# Neural-network predictions for real and hypothetical materials

When Ca3 Ge2 In3 La1 P8 (No. 2) is calculated with ML-HSEsol (remark: without LO-TO splitting), the highest zone-center phonon is 384 cm-1.
When lead(IV) sulfide (No. 205) is calculated with ML-r2SCAN (remark: without LO-TO splitting), the highest zone-center phonon is 479 cm-1.